Estimates, from a fitted model

# ML-estimated band gap [electronvolts]; ML-estimated volume per atom [Å³]; ML-estimated volume modulus [GPa]; ML-estimated Debye temperature [K]
Mg$_{2}$P$_{0.97}$Ta$_{0.03}$N$_{3}$ (No. 36) is 4.92, 10.94, 150, 780
ZrH$_{2}$CCl$_{2}$ is 3.19, 17.45, 15, 234
Ho$_{4}$GaSb$_{0.5}$Bi$_{0.5}$S$_{9}$ is 2.02, 21.9, 70, 270
BiCuOS0.59Se0.41 is 0.94, 16.71, 90, 264
Zn$_{0.28}$Cd$_{0.72}$S (zinc cadmium sulfide) is 2.66, 23.5, 64, 243
Cs$_{0.7}$Rb$_{0.3}$PbI$_{3}$ (cesium rubidium lead iodide) is 1.92, 45.1, 12, 101
EuScAgS$_{3}$ (europium scandium silver sulfide) is 1.78, 21.0, 64, 270
TlB$_{0.4}$Ga$_{0.6}$O$_{2}$ is 3.14, 16.08, 51, 219
LiLa$_{2}$HTe$_{3}$ is 1.51, 26.5, 42, 217
Sr$_{2}$La$_{2}$NiTe$_{2}$O$_{12}$ is 3.24, 13.23, 130, 414
TlBiO$_{3}$ (thallium bismuth oxide) is 1.95, 15.20, 90, 237
KErZnS$_{3}$ (potassium erbium zinc sulfide) is 3.34, 24.0, 37, 254
La$_{1.8}$Ti$_{0.2}$N$_{0.66}$O$_{2.28}$ is 2.73, 16.13, 120, 378
Rb$_{2}$AgBi$_{0.78}$Sb$_{0.22}$Br$_{6}$ is 2.09, 35.2, 23, 139
NaTi$_{1.6}$Te$_{0.4}$O$_{4}$ is 2.62, 12.50, 100, 467
Te2P2Ge2O3 is 1.59, 22.0, 22, 207
CsRh$_{2}$Br$_{6}$Cl is 1.53, 29.8, 16, 128
SrLu$_{1.94}$Gd$_{0.06}$Te$_{4}$ (strontium lutetium gadolinium telluride) is 1.46, 32.8, 43, 179
Cs$_{4}$HgTe$_{3}$ (cesium mercury telluride) is 2.24, 47.9, 13, 94.1
Lu$_{0.6}$Er$_{0.4}$VO$_{4}$ (lutetium erbium vanadium oxide) is 3.64, 13.02, 140, 409
Cs$_{2}$LaErSe$_{2}$S$_{2}$ is 3.25, 31.9, 40, 209
Sr2SmAg3As2O10 is 2.87, 14.71, 90, 315
Cm Ca4LaB1.5Sc1.5O10 is 5.78, 13.16, 120, 505
CsHoHgSe$_{3}$ (cesium holmium mercury selenide) is 2.47, 30.6, 28, 152
TaPbClO$_{4}$ (No. 31) is 3.51, 15.93, 55, 236
ZrO$_{1.4}$Se$_{0.6}$ is 2.93, 14.65, 150, 436
Cs$_{3}$Tb(AsS$_{4}$)$_{2}$ is 2.37, 31.0, 17, 166
In$_{2}$FeSe$_{0.29}$S$_{3.71}$ is 1.36, 22.3, 54, 254
BrCl0.8F0.2 is 2.46, 29.8, 8, 127
Cs$_{1.96}$Rb$_{0.04}$Hg$_{3}$I$_{8}$ (cesium rubidium mercury iodide) is 2.53, 45.4, 11, 87.3
K2AgICl2 is 3.64, 30.8, 20, 168
NaV(NbO$_{4}$)$_{2}$ is 2.74, 12.91, 80, 422